# Approximate values from a learned model for possibly hypothetical materials (not simulated directly)

Within ML-r2SCAN+rVV10, PtSO₃ (P1̄) is found to have a frequency of the highest longitudinal optical (LO) mode at the Γ point of 1138 cm⁻¹.
Within ML-r2SCAN+rVV10, AgNb2F12 (P-1) is found to have a frequency of the highest longitudinal optical (LO) mode at the Γ point of 753 cm⁻¹.
Within ML-r²SCAN, ordered Y₃Si₀.₂₅Ge₀.₇₅AgS₇ (P6₃) is found to have a frequency of the highest longitudinal optical (LO) mode at the Γ point of 507 cm⁻¹.
InCrSe₃ (P2₁/m) was studied in ML-r2SCAN+rVV10, where its frequency of the highest longitudinal optical (LO) mode at the Γ point equals 285 cm⁻¹.
Within ML-r²SCAN, Ca3P4O13 (P-1) is found to have a frequency of the highest longitudinal optical (LO) mode at the Γ point of 1273 cm⁻¹.
Gd₂Y₃Al₂Bi₃O₁₅ (Pnma) was studied in ML-r²SCAN, where its frequency of the highest longitudinal optical (LO) mode at the Γ point equals 792 cm⁻¹.
Within ML-r²SCAN, LaMg₃Al₂P₃O₃ (P1̄) is found to have a frequency of the highest longitudinal optical (LO) mode at the Γ point of 749 cm⁻¹.
Bi₄ZnS₇ (C2/m) was studied in ML-r²SCAN, where its frequency of the highest longitudinal optical (LO) mode at the Γ point equals 310 cm⁻¹.
CeMgScN₃ (Imm2) was studied in ML-r²SCAN, where its frequency of the highest longitudinal optical (LO) mode at the Γ point equals 637 cm⁻¹.
Within ML-r2SCAN+rVV10, Sm4BrCl3O4 (P-1) is found to have a frequency of the highest longitudinal optical (LO) mode at the Γ point of 581 cm⁻¹.
Within ML-r²SCAN, BaCdGa₂F₁₀ (I4/mmm) is found to have a frequency of the highest longitudinal optical (LO) mode at the Γ point of 616 cm⁻¹.
YTmO4 (C2) was studied in ML-r2SCAN+U, where its frequency of the highest longitudinal optical (LO) mode at the Γ point equals 852 cm⁻¹.
TaBr₅ (I4/m) was studied in ML-r2SCAN+rVV10, where its frequency of the highest longitudinal optical (LO) mode at the Γ point equals 276 cm⁻¹.
SrSc₂O₄ (Cmcm) was studied in ML-r²SCAN, where its frequency of the highest longitudinal optical (LO) mode at the Γ point equals 695 cm⁻¹.
Pr3C2Cl5O5 (Cmcm) was studied in ML-r2SCAN+rVV10, where its frequency of the highest longitudinal optical (LO) mode at the Γ point equals 1940 cm⁻¹.
YSbTe (Pnma) was studied in ML-r²SCAN, where its frequency of the highest longitudinal optical (LO) mode at the Γ point equals 188 cm⁻¹.
Within ML-r²SCAN, BeMoO₄ (F4̄3m) is found to have a frequency of the highest longitudinal optical (LO) mode at the Γ point of 1099 cm⁻¹.
Ca3BN3 (P4/mmm) was studied in ML-r²SCAN, where its frequency of the highest longitudinal optical (LO) mode at the Γ point equals 1760 cm⁻¹.
CrTaF₆ (P1̄) was studied in ML-r2SCAN+U, where its frequency of the highest longitudinal optical (LO) mode at the Γ point equals 673 cm⁻¹.
Hg2Pd(SbO4)2 (C2/m) was studied in ML-r²SCAN, where its frequency of the highest longitudinal optical (LO) mode at the Γ point equals 748 cm⁻¹.
Within ML-r2SCAN+rVV10, AlAsSe4 (I222) is found to have a frequency of the highest longitudinal optical (LO) mode at the Γ point of 402 cm⁻¹.
Within ML-r2SCAN+U, Mg₅Zn₂NiO₈ (P4/mmm) is found to have a frequency of the highest longitudinal optical (LO) mode at the Γ point of 661 cm⁻¹.
Within ML-r²SCAN, Gd₂Sr₂TiO₇ (P4̄2₁m) is found to have a frequency of the highest longitudinal optical (LO) mode at the Γ point of 818 cm⁻¹.
Within ML-r2SCAN+U, Ag2CaCoV2O8 (P-3) is found to have a frequency of the highest longitudinal optical (LO) mode at the Γ point of 909 cm⁻¹.
Within ML-r2SCAN+U, CoFeP₂O₇ (C2/c) is found to have a frequency of the highest longitudinal optical (LO) mode at the Γ point of 1231 cm⁻¹.
Within ML-r²SCAN, La₃AgSiSe₇ (Pmna) is found to have a frequency of the highest longitudinal optical (LO) mode at the Γ point of 447 cm⁻¹.
Sr₂BaO₃ (C2/c) was studied in ML-r²SCAN, where its frequency of the highest longitudinal optical (LO) mode at the Γ point equals 465 cm⁻¹.
Rb₃InS₃ (P2₁/c) was studied in ML-r2SCAN+rVV10, where its frequency of the highest longitudinal optical (LO) mode at the Γ point equals 343 cm⁻¹.
SnO (Pca2₁) was studied in ML-r2SCAN+rVV10, where its frequency of the highest longitudinal optical (LO) mode at the Γ point equals 594 cm⁻¹.
Within ML-r²SCAN, ordered LiTlTe₀.₁₂₅Se₀.₈₇₅S (R3m) is found to have a frequency of the highest longitudinal optical (LO) mode at the Γ point of 413 cm⁻¹.
InP2AlS4 (I-4) was studied in ML-r²SCAN, where its frequency of the highest longitudinal optical (LO) mode at the Γ point equals 530 cm⁻¹.
VO(OH) (Cmc2₁) was studied in ML-r2SCAN+U+rVV10, where its frequency of the highest longitudinal optical (LO) mode at the Γ point equals 2971 cm⁻¹.